Approximate values: calculated results with some random noise added.

Note that the approximate HSE06 binding energy for neutral defects (energy cost of separating the pair) for P on In's site next to S on P's site in zinc-blende InP (F-43m) is about 1.3 eV.
Based on approximate HSE06, the binding energy for neutral defects (energy cost of separating the pair) for Ta on W's site next to a vacancy of W in 2H-WS2 (P63/mmc) is estimated at about 0.28 eV.
Q: What is the approximate HSE06 binding energy for neutral defects (energy cost of separating the pair) for hydrogen at an interstitial site paired with lanthanum substituting for strontium in tetragonal SrTiO3 (remark: sensitive to the host's soft mode; the perfect host can distort, which the reference lacks)? A: about 0.05 eV.
The binding energy for neutral defects (energy cost of separating the pair) for tin at a substitutional site paired with indium at a substitutional site in Ge, according to approximate HSE06, is -0.10 eV.
Property: binding energy for neutral defects (energy cost of separating the pair); system: F on O's site next to N on O's site in alpha-quartz GeO2 (P3121) (remark: F_O–N_O(0) has rearranged away from the named sites); approximate HSE06 value: 4.3 eV.
Entry for germanium substituting for gallium paired with fluorine substituting for nitrogen in GaN: approximate HSE06 binding energy for neutral defects (energy cost of separating the pair) = 0.99 eV.
Based on approximate HSE06, the binding energy for neutral defects (energy cost of separating the pair) for carbon at an interstitial site paired with zinc at a substitutional site in Si (remark: Zn_Si–C_i(0) can rearrange into a lower defect; Zn_Si–C_i(0) has rearranged away from the named sites; the host may rearrange around Zn_Si–C_i(0); Zn_Si–C_i can rearrange into a lower defect) is estimated at 2.10 eV.
The predicted binding energy for neutral defects (energy cost of separating the pair) for a missing boron atom paired with silicon substituting for boron in cubic BAs (F-43m), using approximate HSE06, is about 2.19 eV.
System: Ag on Zn's site next to a vacancy of S in zinc-blende ZnS (F-43m); functional: approximate HSE06; binding energy for neutral defects (energy cost of separating the pair): about 1.8 eV.
Within the approximate HSE06 approximation, the binding energy for neutral defects (energy cost of separating the pair) for iron at an interstitial site paired with aluminum at a substitutional site in Si takes the value 1.23 eV.
